Formula; Space group; System; Method; Result
Bi₂Ba₂O₂Te₃; C2/m; at a temperature of 300 K; ML-r2SCAN+rVV10; lattice thermal conductivity in 100 nm grains 1.3 W/(m K)
Sn₂CaBeAs₄; I4̄; -; ML-r2SCAN+rVV10 and r2SCAN; largest thickness coupling k2 0.5 %
Ca4PtO6; R-3c; at 300 K; ML-r2SCAN; lattice thermal conductivity in 100 nm grains 3.2 W/(m K)
La3Ni3GePt4; P21/m; -; ML-r2SCAN; interband ε2 (2 eV) 19